Estimated by a model fitted to DFT

| formula | method | remark | work of separation [J/m²] |
|---|---|---|---|
| Pnma TiB(001) on P63mc CdSe(10-10) | ML-predicted r2SCAN+rVV10 | this method failed a lab check: work of separation | 1.91 |
| Rh(111) [Fm-3m] deposited on BeO<sub>2</sub>H<sub>2</sub>(101) [P2<sub>1</sub>2<sub>1</sub>2<sub>1</sub>] | ML-predicted r2SCAN+rVV10 | this method failed a lab check: work of separation | 0.63 |
| YB<sub>2</sub>(10-10) [P6/mmm] deposited on LaPt<sub>2</sub>(110) [Fd-3m] | ML-predicted r2SCAN+rVV10 | - | 3.6 |
| Sc(0001) coating on B-terminated MgB<sub>2</sub>(10−14) (aluminium diboride structure) | ML-predicted r2SCAN+rVV10 | this method has passed no lab check, and failed one on pairs that react | 2.92 |
| Pnma Cd2GeAs4(001) on Fm-3m Cs2TeCl6(100) | ML-predicted r2SCAN+rVV10 | - | 0.27 |
| PbTe(100) [Fm-3m] deposited on GdNbO<sub>4</sub>(110) [C2/c] | ML-predicted r2SCAN+rVV10 | - | 0.56 |
| Pt(100) [Fm-3m] deposited on MgPd(111) [Pm-3m] | ML-predicted r2SCAN+rVV10 | - | 3.72 |
| I-4 Zr3Te(100) on Fm-3m LiCl(100) | ML-predicted r2SCAN+rVV10 | this method failed a lab check: work of separation | 0.51 |
| Pm-3m MgPd(111) on P-6m2 WC(10-11) | ML-predicted r2SCAN+rVV10 | - | 3.33 |
| Imm2 Cu2SnTe3(121) on P4/mmm TaRu(101) | ML-predicted r2SCAN+rVV10 | - | 2.48 |
| SrTl(110) [Pm-3m] deposited on ZrN(100) [Fm-3m] | ML-predicted r2SCAN+rVV10 | - | 1.16 |
| Ni(001) coating on Cu<sub>2</sub>O(111) (cuprite structure) | ML-predicted r2SCAN+rVV10 | this method failed a lab check: a work of adhesion's change between two substrates | 2.59 |